A fitted model's guesses for known or invented materials (not first-principles results).

We ran ML-r2SCAN with HSE06's shift on amorphous Sr66Ti18La16 oxide (remark: a learned potential made the glass; this method failed a lab check) and found that its estimated Tauc gap energy E$_T$ is 4.43 eV.
We ran ML-r2SCAN with HSE06's shift on amorphous niobium zirconium hafnium silicon oxide (Zr/(Nb+Zr+Hf+Si) = 0.29, Hf/(Nb+Zr+Hf+Si) = 0.13, Si/(Nb+Zr+Hf+Si) = 0.06) (remark: a learned potential made the glass; this method failed a lab check) and found that its estimated Tauc gap energy E$_T$ is 4.33 eV.
We ran ML-r2SCAN with HSE06's shift on amorphous Ti56B36Ta8 oxide (remark: a learned potential made the glass; this method failed a lab check) and found that its estimated Tauc gap energy E$_T$ is 4.18 eV.
When amorphous Al–As–Te (34 at.% Al, 20 at.% As and 46 at.% Te) is calculated with ML-r2SCAN with HSE06's shift (remark: a learned potential made the glass; this method failed a lab check), the estimated Tauc gap energy E$_T$ is 1.29 eV.
We ran ML-r2SCAN with HSE06's shift on amorphous Si86Sr8B6 oxide (remark: a learned potential made the glass; this method failed a lab check) and found that its estimated Tauc gap energy E$_T$ is 7.16 eV.
When amorphous HfSiON (25.3 at.% Hf, 12.5 at.% Si, 35.5 at.% O and 26.7 at.% N) is calculated with ML-r2SCAN with HSE06's shift (remark: a learned potential made the glass; this method failed a lab check), the estimated Tauc gap energy E$_T$ is 3.75 eV.
When amorphous silicon zirconium boron oxide (Zr/(Si+Zr+B) = 0.25, B/(Si+Zr+B) = 0.22) is calculated with ML-r2SCAN with HSE06's shift (remark: a learned potential made the glass; this method failed a lab check), the estimated Tauc gap energy E$_T$ is 5.89 eV.
When amorphous silicon phosphorus calcium oxide (P/(Si+P+Ca) = 0.24, Ca/(Si+P+Ca) = 0.1) is calculated with ML-r2SCAN with HSE06's shift (remark: a learned potential made the glass; this method failed a lab check), the estimated Tauc gap energy E$_T$ is 7.41 eV.
We ran ML-r2SCAN with HSE06's shift on amorphous yttrium magnesium oxide (Mg/(Y+Mg) = 0.45) (remark: a learned potential made the glass; this method failed a lab check) and found that its estimated Tauc gap energy E$_T$ is 4.97 eV.
When amorphous Ta42Fe28Ti16Zr14 oxide is calculated with ML-r2SCAN with HSE06's shift (remark: a learned potential made the glass; this method failed a lab check), the estimated Tauc gap energy E$_T$ is 4.26 eV.
We ran ML-r2SCAN with HSE06's shift on amorphous silicon strontium boron oxide (Sr/(Si+Sr+B) = 0.15, B/(Si+Sr+B) = 0.13) (remark: a learned potential made the glass; this method failed a lab check) and found that its estimated Tauc gap energy E$_T$ is 6.85 eV.
We ran ML-r2SCAN with HSE06's shift on amorphous Zr45Si34Te21 (remark: a learned potential made the glass; this method failed a lab check) and found that its estimated Tauc gap energy E$_T$ is 2.21 eV.
We ran ML-r2SCAN with HSE06's shift on amorphous AlScON (30.5 at.% Al, 15 at.% Sc, 27.3 at.% O and 27.3 at.% N) (remark: a learned potential made the glass; this method failed a lab check) and found that its estimated Tauc gap energy E$_T$ is 4.05 eV.
We ran ML-r2SCAN with HSE06's shift on amorphous tellurium niobium oxide (Nb/(Te+Nb) = 0.46) (remark: a learned potential made the glass; this method failed a lab check) and found that its estimated Tauc gap energy E$_T$ is 3.65 eV.
When amorphous AlLaZrHfON (18.3 at.% Al, 10.9 at.% La, 7.4 at.% Zr, 2.3 at.% Hf, 56.8 at.% O and 4.3 at.% N) is calculated with ML-r2SCAN with HSE06's shift (remark: a learned potential made the glass; this method failed a lab check), the estimated Tauc gap energy E$_T$ is 4.68 eV.
When amorphous boron bismuth sodium calcium oxide (Bi/(B+Bi+Na+Ca) = 0.21, Na/(B+Bi+Na+Ca) = 0.18, Ca/(B+Bi+Na+Ca) = 0.17) is calculated with ML-r2SCAN with HSE06's shift (remark: a learned potential made the glass; this method failed a lab check), the estimated Tauc gap energy E$_T$ is 4.12 eV.
We ran ML-r2SCAN with HSE06's shift on amorphous Zr49Si32La19 oxynitride with 12% N (remark: a learned potential made the glass; this method failed a lab check) and found that its estimated Tauc gap energy E$_T$ is 4.35 eV.
When amorphous Al–As–Se (41 at.% Al, 16 at.% As and 43 at.% Se) is calculated with ML-r2SCAN with HSE06's shift (remark: a learned potential made the glass; this method failed a lab check), the estimated Tauc gap energy E$_T$ is 2.26 eV.
We ran ML-r2SCAN with HSE06's shift on amorphous Bi53Ta36Cu11 oxide (remark: a learned potential made the glass; this method failed a lab check) and found that its estimated Tauc gap energy E$_T$ is 3.71 eV.
When amorphous silicon lithium titanium oxide (Li/(Si+Li+Ti) = 0.25, Ti/(Si+Li+Ti) = 0.1) is calculated with ML-r2SCAN with HSE06's shift (remark: a learned potential made the glass; this method failed a lab check), the estimated Tauc gap energy E$_T$ is 4.73 eV.
We ran ML-r2SCAN with HSE06's shift on amorphous Si60Mo27Zn13 oxynitride with 43% N (remark: a learned potential made the glass; this method failed a lab check) and found that its estimated Tauc gap energy E$_T$ is 3.40 eV.
When amorphous Sb35Ge22Sn16S27 is calculated with ML-r2SCAN with HSE06's shift (remark: a learned potential made the glass; this method failed a lab check), the estimated Tauc gap energy E$_T$ is 0.30 eV.
We ran ML-r2SCAN with HSE06's shift on amorphous silicon boron yttrium zirconium oxide (B/(Si+B+Y+Zr) = 0.11, Y/(Si+B+Y+Zr) = 0.09, Zr/(Si+B+Y+Zr) = 0.05) (remark: a learned potential made the glass; this method failed a lab check) and found that its estimated Tauc gap energy E$_T$ is 6.27 eV.
We ran ML-r2SCAN with HSE06's shift on amorphous In–Sb–Te (19 at.% In, 7 at.% Sb and 74 at.% Te) (remark: a learned potential made the glass; this method failed a lab check) and found that its estimated Tauc gap energy E$_T$ is 0.71 eV.